Estimated by a model fitted to DFT

crystal  symmetry  case  functional  E<sub>bind</sub> (positive if bound) for V<sub>C</sub>[+] + Na<sub>i</sub>[+] -> (V<sub>C</sub>–Na<sub>i</sub>)[2+] [eV]
4H-SiC  P63mc  vacancy of C next to interstitial Na  ML-HSE06  0.48